Machine-learning estimates, not calculations

formula & functional & remark & work of separation [J/m²] \\
\hline
cubic ZrIr$_3$(100) deposited on rhombohedral CuRhO$_2$(01-12) & ML-estimated r2SCAN+rVV10 & this method failed a lab check: work of separation & 3.2 \\
P63/mmc YCuO2(11-22) on Pnnm OsP2(101) & ML-estimated r2SCAN+rVV10 & - & 1.6 \\
tetragonal PbTiO$_3$(100) deposited on trigonal SrZn$_2$As$_2$(10-11) & ML-estimated r2SCAN+rVV10 & - & 1.2 \\
Fm-3m GeTe(111) on I4122 CdAs2(100) & ML-estimated r2SCAN+rVV10 & - & 0.6 \\
orthorhombic NbB(001) deposited on tetragonal PdHg(101) & ML-estimated r2SCAN+rVV10 & - & 3 \\
β-Ta$_2$N(0001) deposited on hexagonal Hf(10-10) & ML-estimated r2SCAN+rVV10 & - & 5.5 \\
tetragonal LaCuOS(102) deposited on cubic CdS(110) & ML-estimated r2SCAN+rVV10 & - & 0.8 \\
orthorhombic BaPd(010) deposited on orthorhombic Ag$_3$Sn(100) & ML-estimated r2SCAN+rVV10 & - & 1.2 \\
cubic TiRu(111) deposited on hcp Er(10-11) & ML-estimated r2SCAN+rVV10 & - & 4 \\
Os(0001)/Ni$_2$B(112) interface & ML-estimated r2SCAN+rVV10 & this method has passed no lab check, and failed one on pairs that react & 4.8 \\
CoAl(110) on SiC(110) (zinc blende structure) & ML-estimated r2SCAN+rVV10 & this method failed its lab check & 3 \\
cubic LaSb(100) deposited on rhombohedral AlF$_3$(10-14) & ML-estimated r2SCAN+rVV10 & this method failed a lab check: work of separation & 0.7 \\
B2 LiTl(110) deposited on Co2Si-type Ni$_2$Ge(100) & ML-estimated r2SCAN+rVV10 & - & 1.8 \\
cubic HoTe(100) deposited on inverse perovskite Ti$_3$AlN(100) & ML-estimated r2SCAN+rVV10 & - & 2.1 \\
hexagonal ScB$_2$(11-20) deposited on cubic AlAs(110) & ML-estimated r2SCAN+rVV10 & this method failed a lab check: work of separation & 1.9 \\
bct In(110) deposited on orthorhombic HfTe$_5$(010) & ML-estimated r2SCAN+rVV10 & - & 0.4 \\